{"compound": "single-layer phosphorene supported on Pd(110)", "method": "ML-r²SCAN+rVV10 with HSE06 band edges", "remark": "this method failed a lab check", "electron barrier [eV]": 0.6}
{"compound": "monolayer SnO on MoSi2(110)", "method": "ML-r²SCAN+rVV10 with HSE06 band edges", "remark": "this method failed a lab check", "electron barrier [eV]": 1.6}
{"compound": "monolayer Bi2Te3 on Pd(111)", "method": "ML-r²SCAN+rVV10 with HSE06 band edges", "remark": "this method failed a lab check", "electron barrier [eV]": -0.4}
{"compound": "single-layer Bi2Se3 supported on ZrSiTe", "method": "ML-r²SCAN+rVV10 with HSE06 band edges", "remark": "this method failed a lab check", "electron barrier [eV]": -0.4}
{"compound": "single-layer phosphorene supported on Nb2CS2", "method": "ML-r²SCAN+rVV10 with HSE06 band edges", "remark": "this method failed a lab check", "electron barrier [eV]": 1.3}
{"compound": "single-layer arsenene supported on Cu(111)", "method": "ML-r²SCAN+rVV10 with HSE06 band edges", "remark": "this method failed a lab check", "electron barrier [eV]": 0.7}
{"compound": "single-layer SnS2 supported on Ru(10-10)", "method": "ML-r²SCAN+rVV10 with HSE06 band edges", "remark": "this method failed a lab check", "electron barrier [eV]": 0.8}
{"compound": "monolayer MoSi2N4 on Td-WTe2", "method": "ML-r²SCAN+rVV10 with HSE06 band edges", "remark": "this method failed a lab check", "electron barrier [eV]": 0.9}
{"compound": "single-layer PbI2 supported on Cu(100)", "method": "ML-r²SCAN+rVV10 with HSE06 band edges", "remark": "this method failed a lab check", "electron barrier [eV]": -0.2}
{"compound": "monolayer MoTe2 on Sb(01-12)", "method": "ML-r²SCAN+rVV10 with HSE06 band edges", "remark": "this method failed a lab check", "electron barrier [eV]": 0.5}
{"compound": "monolayer SnSe2 on NiSi2(111)", "method": "ML-r²SCAN+rVV10 with HSE06 band edges", "remark": "this method failed a lab check", "electron barrier [eV]": 0.0}
{"compound": "monolayer PdS2 on Mo(111)", "method": "ML-r²SCAN+rVV10 with HSE06 band edges", "remark": "this method failed a lab check", "electron barrier [eV]": 1.3}
{"compound": "single-layer SnSe supported on Al(110)", "method": "ML-r²SCAN+rVV10 with HSE06 band edges", "remark": "this method failed a lab check", "electron barrier [eV]": 0.6}
{"compound": "single-layer TiS3 supported on Al(111)", "method": "ML-r²SCAN+rVV10 with HSE06 band edges", "remark": "this method failed a lab check", "electron barrier [eV]": 0.2}
{"compound": "single-layer BiOI supported on Ni(111)", "method": "ML-r²SCAN+rVV10 with HSE06 band edges", "remark": "this method failed a lab check", "electron barrier [eV]": -0.6}
{"compound": "single-layer InSe supported on TaN(100)", "method": "ML-r²SCAN+rVV10 with HSE06 band edges", "remark": "this method failed a lab check", "electron barrier [eV]": 0.6}
{"compound": "monolayer Bi2Se3 on Pd(110)", "method": "ML-r²SCAN+rVV10 with HSE06 band edges", "remark": "this method failed a lab check", "electron barrier [eV]": -0.4}
{"compound": "single-layer SnSe2 supported on Cd(0001)", "method": "ML-r²SCAN+rVV10 with HSE06 band edges", "remark": "this method failed a lab check", "electron barrier [eV]": 0.0}
{"compound": "single-layer ZrS3 supported on Pd(111)", "method": "ML-r²SCAN+rVV10 with HSE06 band edges", "remark": "this method failed a lab check", "electron barrier [eV]": 0.4}
{"compound": "monolayer WSi2N4 on RuO2(110)", "method": "ML-r²SCAN+rVV10 with HSE06 band edges", "remark": "this method failed a lab check", "electron barrier [eV]": 2.1}
{"compound": "single-layer PdSe2 supported on ZrN(100)", "method": "ML-r²SCAN+rVV10 with HSE06 band edges", "remark": "this method failed a lab check", "electron barrier [eV]": 0.9}
{"compound": "single-layer Sb2Te3 supported on NbC(100)", "method": "ML-r²SCAN+rVV10 with HSE06 band edges", "remark": "this method failed a lab check", "electron barrier [eV]": -0.4}
{"compound": "single-layer BiOCl supported on NiTe2", "method": "ML-r²SCAN+rVV10 with HSE06 band edges", "remark": "this method failed a lab check", "electron barrier [eV]": 0.0}
{"compound": "single-layer arsenene supported on Ir(111)", "method": "ML-r²SCAN+rVV10 with HSE06 band edges", "remark": "this method failed a lab check", "electron barrier [eV]": 0.9}
{"compound": "monolayer HfSe2 on TiN(100)", "method": "ML-r²SCAN+rVV10 with HSE06 band edges", "remark": "this method failed a lab check", "electron barrier [eV]": 0.1}
{"compound": "single-layer WSSe (Se side down) supported on ZrSiS", "method": "ML-r²SCAN+rVV10 with HSE06 band edges", "remark": "this method failed a lab check", "electron barrier [eV]": 1.6}
{"compound": "single-layer MoS2 supported on HfN(100)", "method": "ML-r²SCAN+rVV10 with HSE06 band edges", "remark": "this method failed a lab check", "electron barrier [eV]": 0.3}
{"compound": "monolayer Bi2Te3 on Ir(100)", "method": "ML-r²SCAN+rVV10 with HSE06 band edges", "remark": "this method failed a lab check", "electron barrier [eV]": -0.5}
{"compound": "single-layer α-In2Se3 (tetrahedral In down) supported on TaS2", "method": "ML-r²SCAN+rVV10 with HSE06 band edges", "remark": "this method failed a lab check", "electron barrier [eV]": 1.4}
{"compound": "single-layer MoTe2 supported on NiTe2", "method": "ML-r²SCAN+rVV10 with HSE06 band edges", "remark": "this method failed a lab check", "electron barrier [eV]": 0.7}
{"compound": "single-layer Bi2Te3 supported on HfSiS", "method": "ML-r²SCAN+rVV10 with HSE06 band edges", "remark": "this method failed a lab check", "electron barrier [eV]": -0.3}
{"compound": "monolayer TiS3 on NiTe2", "method": "ML-r²SCAN+rVV10 with HSE06 band edges", "remark": "this method failed a lab check", "electron barrier [eV]": 0.3}